Within ML-DFT (r2SCAN), Si(PO4)(OH) in C2/c is found to have a strongest infrared line's intensity of 1467 km/mol.